Calculated results with some random noise added

approximate DFT-HSE06 gives the Nb_Hf-v_O associate in monoclinic HfO₂ [P2₁/c] a (−1/−2) defect level above the top of the valence band of 5.28 eV.